Estimated by a model fitted to DFT

| Formula | Method | Remark | Work of separation [J/m²] |
|---|---|---|---|
| Fm-3m Cu(110) on P-3m1 Nd2O2Se(0001) | ML-predicted r2SCAN+rVV10 | this method failed a lab check: work of separation | 1.34 |
| orthorhombic BaAg2 (112)/orthorhombic RuSb2 (010) interface | ML-predicted r2SCAN+rVV10 | this method failed a lab check: work of separation | 1.38 |
| hexagonal YCu5 (0001)/hexagonal CdSe (0001)B interface | ML-predicted r2SCAN+rVV10 | this method failed a lab check: work of separation | 2 |
| Pm-3m VTc(111) on Fm-3m ZrO2(110) | ML-predicted r2SCAN+rVV10 | this method failed a lab check: work of separation | 2.7 |
| R32 Ni3S2(10-11) on Pnma SrSnO3(001) | ML-predicted r2SCAN+rVV10 | this method failed a lab check: work of separation | 0.86 |
| hexagonal Co (10-10)/orthorhombic NiSi (001) interface | ML-predicted r2SCAN+rVV10 | - | 3.5 |
| R-3m MoB2(01-12) on R-3m CaGa2As2(10-14) | ML-predicted r2SCAN+rVV10 | this method failed a lab check: work of separation | 1.82 |
| fcc Cu (110)/trigonal Ti6O (0001) interface | ML-predicted r2SCAN+rVV10 | - | 4.1 |